Values estimated by a neural network

With ML-r2SCAN+U, we obtain for MgNiZrO4 (No. 1) an energy of formation of -2.83 eV per atom. Calculations on Ca3Rh3Zn (No. 63) with ML-r2SCAN yield an energy of formation of -0.47 eV per atom. Calculations on CoAlSnGeP4 (I-4) with ML-r2SCAN yield an energy of formation of -0.22 eV per atom. With ML-r2SCAN+rVV10, we obtain for Ca5In2Sb6 (No. 55) an energy of formation of -0.93 eV per atom. With ML-r2SCAN, we obtain for CaMgTl (No. 189) an energy of formation of -0.38 eV per atom. With ML-r2SCAN+rVV10, we obtain for AuInBi (No. 12) an energy of formation of -0.08 eV per atom. With ML-r2SCAN, we obtain for Zr5Ti3NbGa4 (Pmc21) an energy of formation of -0.44 eV per atom. With ML-r2SCAN, we obtain for La2Y2Ge2O (No. 139) an energy of formation of -1.60 eV per atom. Calculations on BaIn2Se4 (No. 70) with ML-r2SCAN+rVV10 yield an energy of formation of -1.25 eV per atom. Calculations on KAl5Se8 (P-42m) with ML-r2SCAN yield an energy of formation of -1.09 eV per atom. Calculations on OsTeSe (P21/c) with ML-r2SCAN+rVV10 yield an energy of formation of -0.17 eV per atom. With ML-r2SCAN, we obtain for BaCa2F6 (P4/nmm) an energy of formation of -3.92 eV per atom.